Values estimated by a neural network:

tetragonal Ba2Ag3PdAl4 [I-4] / ML-r2SCAN meta-GGA / rigidity modulus: 17 GPa
single-layer MoSi2N4 contacted by Pt (111) / ML-r2SCAN+rVV10 with HSE06 band edges (remark: this method failed a lab check) / n-SBH: 1.4 eV
monolayer PdS2 on TiC(100) / ML-r2SCAN+rVV10 with HSE06 band edges (remark: this method failed a lab check) / n-SBH: 0.6 eV
Sn2TePt3C3 [Cmcm], (010) surface / ML-RPBE / H adsorption energy (RPBE): 0.0 eV
SrMgF4 [Cmc21] / ML-r2SCAN meta-GGA / formation energy from the elements: -3.9 eV per atom
melt-quenched amorphous Si22Te26Se52 (at.%) / ML-r2SCAN+D3 (remark: a learned potential made the glass) / predicted band gap Eg excluding band-tail states: 1.6 eV
ErGa2 on ZnS(110) / ML-r2SCAN meta-GGA / interface energy: -0.4 J m-2
GaSb0.9375As0.0625/AlSb heterojunction, (001) orientation, at the in-plane lattice constant of InAs / ML-HSE06 + SOC (remark: this method failed a lab check) / ΔEc (AlSb relative to GaAs0.0625Sb0.9375): 0.5 eV